formula  space group  method  G-modulus [GPa]
trigonal SrPd2Al5 intermetallic  P-3m1, no. 164  ML-DFT (r2SCAN)  47.8
tetragonal Cr7Ge (chromium germanide)  P-4m2, no. 115  ML-DFT (PBEsol)  124
monoclinic Ag2HgSiTe3S  Cm, no. 8  ML-r2SCAN+rVV10  13.5
trigonal NaSc(SO3)2  P-3, no. 147  ML-r2SCAN+rVV10  22.9
Ti10BBi6  P-31m  ML-DFT (r2SCAN)  54
triclinic Ba3TlFe4SiF24  P1, no. 1  ML-DFT (r2SCAN)  22.5
orthorhombic Cu24Al7Sn intermetallic  Imm2, no. 44  ML-DFT (r2SCAN)  54
orthorhombic Ta2BN  Cmcm, no. 63  ML-DFT (r2SCAN)  197
Zr8Cr7PdRh  P4/mmm  ML-DFT (r2SCAN)  46.6
orthorhombic Sr3KTe4 (strontium potassium telluride)  Cmmm, no. 65  ML-r2SCAN+rVV10  15.4
orthorhombic Ag3Ga2Al intermetallic  Pmmn, no. 59  ML-DFT (r2SCAN)  30.8
trigonal Zr3N4 (zirconium nitride)  P-31m, no. 162  ML-DFT (r2SCAN)  88